formula	space group	case	method	remark	result
NiAl(110) contact to 1L-MoTe₂	-	-	ML-r2SCAN+rVV10	-	ideal work of separation (unrelaxed) 0.78 J/m²
CuBaVO₄	Cmcm, no. 63	-	ML-r2SCAN+rVV10	-	formation energy per atom -2.44 eV atom⁻¹
C₄H₁₁GaN₂S₂	P2₁/c, no. 14	-	ML-r2SCAN+rVV10	-	formation energy per atom -0.24 eV atom⁻¹
Cu(110) contact to 1L-BiOBr	-	-	ML-r2SCAN+rVV10	-	ideal work of separation (unrelaxed) 0.55 J/m²
Ti₅Zr₃	P4mm, no. 99	-	ML-DFT (r2SCAN)	-	predicted electronic band gap 0.00 eV
SrSn₂O₅	Cmcm, no. 63	Sn-on-Sr antisite defect, in the growth that favours it most	ML-r2SCAN with HSE06 band edges	further charges may be stable	defect formation energy with EF halfway between the VBM and CBM -0.52 eV
Zn₃Pd₂W₁₀O₂₅	P1, no. 1	-	ML-PBEsol+U	without LO-TO splitting	highest Γ-point phonon frequency 806 cm⁻¹
ZrMoN2	Pnma	-	ML-DFT (r2SCAN)	-	predicted electronic band gap 0.00 eV